Predictions of a model fitted to DFT for real and hypothetical materials

Q: What does ML-r2SCAN give for Cr4GeC2Sn (P-6m2, hexagonal)?
A: The Debye characteristic temperature is 468 K.

Task: estimate the ML-r2SCAN+U result for CaPu3O8 (R-3m, rhombohedral).
Answer: bare conduction-electron plasma energy Ep 1.4 eV

Q: What does ML-r2SCAN give for Ba3LiSi3Ni8Ge (P-4, tetragonal)?
A: The reflectance at 450 nm is 41 %.

Task: estimate the ML-r2SCAN result for AgCdScSe3 (Cm, monoclinic).
Answer: cohesive energy of the solid 3.6 eV per atom

Q: What does ML-r2SCAN give for NbCo8 (I4/mmm, tetragonal)?
A: The reflectance at 633 nm is 62 %.

Q: What does ML-r2SCAN+rVV10 give for trigonal Sc2C(0001) on top of orthorhombic FeAs2(101)?
A: The shortest interatomic distance across the interface is 2.6 Å.

Q: What does ML-r2SCAN+rVV10 give for Li3Ti4Hf2Ni2In3Sn (Cm)?
A: The mean atomic volume is 17 Å^3/atom.

Task: estimate the ML-HSE06 result for La3Nb3N8 (Pc, monoclinic).
Answer: predicted minimum direct band gap 1.6 eV